Machine-learning estimates, not calculations

estimated HSE06 gives As on S's site next to interstitial Na in molybdenite (MoS2) (P63/mmc) a binding energy of the pair in charge state 0 of 0.52 eV.

ML-estimated HSE06 gives the first-neighbour pair formed by N substituting for As and Be occupying one B site in cubic BAs (F-43m) a defect-pair binding energy for Be_B(-1) + N_As(0) → Be_B–N_As(-1) of 0.97 eV.

ML-predicted HSE06 predicts that B on Si's site next to interstitial Mn in β-Si3N4 (remark: shallow levels aren't counted) has a distance of the +2/+1 level below the conduction band of 4.9 eV.

ML-estimated HSE06 gives the 1NN complex of an interstitial H atom with N at an interstitial site in HfO2 (Pca21) a binding energy (positive if they attract) (between neutral defects) of 3.6 eV.

estimated HSE06 gives a nearest-neighbor pair of substitutional potassium on the zirconium sublattice and aluminum at a zirconium site in monoclinic ZrO2 (P21/c) a binding energy (positive if they attract) (Al_Zr(-1) + K_Zr(-3) → Al_Zr–K_Zr(-4)) of 0.39 eV.

estimated HSE06 gives Li replacing a Si atom paired with Mn at a Ge site in zinc-blende SiGe (an ordered alloy) a binding energy of the complex formed via Li_Si(-1) + Mn_Ge(0) → Li_Si–Mn_Ge(-1) of 1.25 eV.

ML-predicted HSE06 gives one B atom in place of a host Sn atom with a vacancy left by a missing Sn atom as its nearest neighbour in rutile SnO2 (remark: shallow levels aren't counted) a transition level above valence band (0/-1) of 1.46 eV.

surrogate HSE06 gives interstitial Be next to interstitial N in c-Si a binding energy (Fermi level at mid-gap) of 2.31 eV.

ML-estimated HSE06 predicts that the B_Be substitutional defect directly beside a single Br atom replacing O in wurtzite BeO (remark: shallow levels aren't counted) has a thermodynamic charge transition level (0/-2) from the valence band of 7.63 eV.

ML-predicted HSE06 predicts that the nearest-neighbour configuration of an interstitial Be atom and the Be-on-Al substitution in rhombohedral LaAlO3 (remark: shallow levels aren't counted) has an energy of the +3/+2 transition below the conduction band bottom of 5.12 eV.

estimated HSE06 gives the S_P-V_Ga pair in zinc-blende GaP a binding energy of the pair in charge state -1 of 1.46 eV.

ML-HSE06 predicts that a manganese atom at an interstitial site beside chlorine substituting for oxygen in cubic Sc2O3 (Ia-3) (remark: shallow levels aren't counted) has a E_C − ε(-1/-2) of 0.16 eV.

ML-estimated r2SCAN predicts that interstitially diffusing Ru [0] in orthorhombic Si2N2O has a long-range migration barrier of 0.72 eV.

estimated HSE06 gives the Mo_In-W_In complex in bixbyite In2O3 (remark: shallow levels aren't counted) a E(+6/+5) − E_VBM of 0.87 eV.

ML-predicted HSE06 predicts that the Li_i-Mn_i pair in wurtzite ZnO has an energy released by the reaction Li_i(+1) + Mn_i(+1) → Li_i–Mn_i(+2) of -0.25 eV.

ML-predicted HSE06 predicts that the first-neighbour pair formed by a single Re atom replacing Ga and substitutional La on the Ga site in wurtzite GaN has a binding energy (positive if they attract) (La_Ga(0) + Re_Ga(0) → La_Ga–Re_Ga(0)) of 0.32 eV.

surrogate HSE06 predicts that a complex of an interstitial H atom and an interstitial vanadium atom in 3C-SiC has a pairing energy ((H<sub>i</sub>-vanadium<sub>i</sub>)<sup>0</sup> formed from H<sub>i</sub><sup>-</sup> + vanadium<sub>i</sub><sup>+</sup>, energy released on pairing) of 1.6 eV.

ML-HSE06 gives the In_Ti-Sn_Ti complex in rutile TiO2 (remark: shallow levels aren't counted) a (0/-1) level measured from the valence band maximum of 0.34 eV.

surrogate HSE06 gives Ca on In's site next to Re on In's site in zinc-blende InP (remark: shallow levels aren't counted) a transition level above valence band (0/-1) of 1.32 eV.

ML-HSE06 gives the interstitial Sn atom in the +1 charge state in germanium a migration barrier of 0.89 eV.

ML-estimated r2SCAN predicts that Sn_int carrying total charge +4 in CaF2 (Fm-3m) (fluorite-type) has a kinetic barrier to long-range diffusion of 2.64 eV.

surrogate HSE06 predicts that Ba on Zn's site next to Te on O's site in InGaZnO4 (P2/m) (an ordered alloy) (remark: shallow levels aren't counted) has a transition level for +5/+4 relative to the VBM of 0.13 eV.

surrogate HSE06 gives Pd_int^0 in Y3Al5O12 (Ia-3d) (garnet) a rate-limiting migration barrier of 0.54 eV.

surrogate HSE06 predicts that the Y_Si-Zr_Si complex in α-quartz SiO2 has a pair binding energy at total charge 0 of 0.42 eV.